Estimated by a model fitted to DFT

{"compound": "NdMg2 (111) (Fd-3m)/Ru (10-10) (P63/mmc)", "method": "estimated r²SCAN+rVV10", "interfacial work of separation [J/m²]": 3.79}
{"compound": "I-42m Cu2CdGeTe4(103) on R-3m NaRhO2(0001)", "method": "estimated r²SCAN+rVV10", "interfacial work of separation [J/m²]": 0.85}
{"compound": "NdN (100) (Fm-3m)/CsS (011) (Immm)", "method": "estimated r²SCAN+rVV10", "interfacial work of separation [J/m²]": 0.42}
{"compound": "P-3m1 Ag2F(10-10) on Cmc21 Sr2Nb2O7(010)", "method": "estimated r²SCAN+rVV10", "remark": "this method failed a lab check: work of separation", "interfacial work of separation [J/m²]": 0.92}
{"compound": "FePd (101) (P4/mmm)/As2Te3 (001) (C2/m)", "method": "estimated r²SCAN+rVV10", "remark": "this method failed a lab check: work of separation", "interfacial work of separation [J/m²]": 1.66}
{"compound": "B6As (10-11) (R-3m)/SrZnF4 (112) (I41/a)", "method": "estimated r²SCAN+rVV10", "interfacial work of separation [J/m²]": 2.21}
{"compound": "YZn (100) (Pm-3m)/Zr2Se (110) (Pnnm)", "method": "estimated r²SCAN+rVV10", "interfacial work of separation [J/m²]": 2.72}
{"compound": "P4/mbm Nb3Si2(110) on P3221 SiO2(01-11)", "method": "estimated r²SCAN+rVV10", "remark": "this method failed a lab check: work of separation", "interfacial work of separation [J/m²]": 2.12}
{"compound": "P21/m ZrTe3(001) on Fm-3m ZrB12(100)", "method": "estimated r²SCAN+rVV10", "interfacial work of separation [J/m²]": 0.82}
{"compound": "In (001) (I4/mmm)/Re (10-11) (P63/mmc)", "method": "estimated r²SCAN+rVV10", "interfacial work of separation [J/m²]": 3.04}
{"compound": "Zr9S2 (101) (I41/amd)/Al (111) (Fm-3m)", "method": "estimated r²SCAN+rVV10", "interfacial work of separation [J/m²]": 3.08}
{"compound": "Au (001)/CaWO4 (112) (scheelite type)", "method": "estimated r²SCAN+rVV10", "remark": "this method failed a lab check: a work of adhesion's change between two substrates", "interfacial work of separation [J/m²]": 0.63}
{"compound": "InSe (0001) (R3m)/KNdS2 (0001) (R-3m)", "method": "estimated r²SCAN+rVV10", "interfacial work of separation [J/m²]": 0.23}
{"compound": "P42/nmc HfO2(001) on Cmcm CaSO4(010)", "method": "estimated r²SCAN+rVV10", "interfacial work of separation [J/m²]": 0.63}
{"compound": "MgB2 (10-10) (P6/mmm)/Rh2P (110) (Fm-3m)", "method": "estimated r²SCAN+rVV10", "interfacial work of separation [J/m²]": 3.55}
{"compound": "CsS (010) (Immm)/Al4CO4 (110) (Cmc21)", "method": "estimated r²SCAN+rVV10", "interfacial work of separation [J/m²]": 0.83}
{"compound": "Pm-3m NbIr3(100) on I-43m Li3NbO4(100)", "method": "estimated r²SCAN+rVV10", "remark": "this method failed a lab check: work of separation", "interfacial work of separation [J/m²]": 1.57}
{"compound": "Fe (100) (Im-3m)/TiO2 (100) (P42/mnm)", "method": "estimated r²SCAN+rVV10", "remark": "this method failed a lab check: work of separation", "interfacial work of separation [J/m²]": 1.61}
{"compound": "Pnma MoGe2(101) on R3m GeTe(11-20)", "method": "estimated r²SCAN+rVV10", "remark": "this method failed a lab check: work of separation", "interfacial work of separation [J/m²]": 1.49}
{"compound": "TiC (100) (Fm-3m)/MoP2 (010) (Cmc21)", "method": "estimated r²SCAN+rVV10", "interfacial work of separation [J/m²]": 1.75}
{"compound": "TbTe (100) (Fm-3m)/Cd (10-10) (P63/mmc)", "method": "estimated r²SCAN+rVV10", "interfacial work of separation [J/m²]": 0.81}
{"compound": "Nb (100) (Im-3m)/HfS2 (0001) (P-3m1)", "method": "estimated r²SCAN+rVV10", "remark": "this method failed a lab check: work of separation", "interfacial work of separation [J/m²]": 2.21}
{"compound": "Nb3Sn (110) (Pm-3n)/HfSi (110) (Pnma)", "method": "estimated r²SCAN+rVV10", "interfacial work of separation [J/m²]": 4.51}
{"compound": "La10Si8O3 (10-10) (P6/mmm)/In (110) (I4/mmm)", "method": "estimated r²SCAN+rVV10", "interfacial work of separation [J/m²]": 1.58}